Properties predicted by machine learning for materials that may not exist (not simulated directly):

| compound | functional | remark | Young modulus [GPa] |
|---|---|---|---|
| non-crystalline Sn-Ge-S (36 at.% Ge and 24 at.% S, balance Sn) | ML-r²SCAN+rVV10 | a learned potential made the glass | 50.7 |
| non-crystalline tantalum lanthanum oxide (Ta0.95La0.05O2.45) | ML-r²SCAN+rVV10 | a learned potential made the glass | 90 |
| non-crystalline Se-Ti (7 at.% Ti, balance Se) | ML-r²SCAN+rVV10 | a learned potential made the glass | 13.2 |
| non-crystalline hafnium silicon aluminum oxide (Hf0.84Si0.12Al0.04O1.98) | ML-r²SCAN+rVV10 | a learned potential made the glass | 140 |